ML-r2SCAN with HSE06's shift predicts that (TeO2)0.776(TiO2)0.131(Nb2O5)0.071(Ta2O5)0.022 glass (remark: a learned potential made the glass; this method failed a lab check) has a predicted optical band gap Eg from the Tauc plot of 3.57 eV.